Machine-learning estimates, not calculations

Within estimated HSE06, the Mn$_{Al}$-Sb$_{Al}$ complex in AlN (remark: shallow levels aren't counted) is found to have a transition level above valence band (+3/+2) of 0.31 eV.
The Be$_{Si}$-Mg$_{Si}$ complex in alpha-quartz SiO$_{2}$ (P3$_{2}$21) was studied in surrogate HSE06 (remark: shallow levels aren't counted), where its transition level above valence band (-2/-3) equals 4.67 eV.
Within ML-predicted HSE06, the S$_{O}$-Sn$_{Hf}$ complex in ferroelectric orthorhombic HfO$_{2}$ (remark: shallow levels aren't counted) is found to have a transition level above valence band (+2/0) of 1.9 eV.
The Mg$_{Al}$-Ni$_{i}$ complex in theta-Al$_{2}$O$_{3}$ (C2/m) was studied in estimated HSE06 (remark: shallow levels aren't counted), where its transition level above valence band (+2/+1) equals 0.63 eV.
Within ML-predicted HSE06, the F$_{C}$-Cl$_{i}$ complex in 4H-SiC (remark: shallow levels aren't counted) is found to have a transition level above valence band (+1/0) of 2.26 eV.